Neural-network predictions for real and hypothetical materials:

Calculations on Ba3 O7 Te2 (space group No. 2) with ML-r²SCAN yield an electron effective mass of 1.82 m_e.
Calculations on Hf1 O3 Tl2 (space group No. 62) with ML-r²SCAN yield an electron effective mass of 0.48 m_e.
Calculations on C₁₆H₁₃BrOS (space group No. 9) with ML-r2SCAN+rVV10 yield an electron effective mass of 5.8 m_e.
With ML-r2SCAN+U, we obtain for Bi1 Mg1 O6 Tc1 (space group No. 3) an electron effective mass of 1.73 m_e.